Machine-learning estimates, not calculations

ML-HSE06 predicts that Na on Zn's site next to interstitial O in zinc-blende ZnS (F-43m) (remark: shallow levels aren't counted) has an E(1+/0) - E_VBM of 0.05 eV.
ML-HSE06 gives P on O's site next to a vacancy of O in monoclinic HfO2 (P21/c) (remark: shallow levels aren't counted) an E(3+/1+) - E_VBM of 2.04 eV.
estimated HSE06 predicts that a pair made of interstitial chromium and gallium-site zinc in GaP (gallium phosphide) (remark: shallow levels aren't counted) has an acceptor ionization energy (0/1-) of 1.88 eV.
ML-estimated HSE06 predicts that a pair made of gallium-site lanthanum and oxygen-site fluorine in InGaZnO₄ (IGZO) (P2/m, monoclinic) (ordered alloy phase) (remark: shallow levels aren't counted) has an E(2+/1+) - E_VBM of 0.04 eV.
estimated HSE06 predicts that W on Al's site next to interstitial Co in α-Al2O3 (R-3c) (remark: shallow levels aren't counted) has an E(2-/3-) - E_VBM of 7.79 eV.
estimated HSE06 gives a pair made of interstitial vanadium and a gallium self-interstitial in GaN (gallium nitride) (remark: shallow levels aren't counted) an E(1+/0) - E_VBM of 2.88 eV.
ML-HSE06 gives a pair made of interstitial nickel and zirconium-site manganese in m-zirconia (remark: shallow levels aren't counted) an acceptor ionization energy (0/1-) of 2.68 eV.
ML-HSE06 predicts that a pair made of interstitial copper and gallium-site silicon in GaAs (gallium arsenide) (remark: shallow levels aren't counted) has an E(2+/0) - E_VBM of 0.88 eV.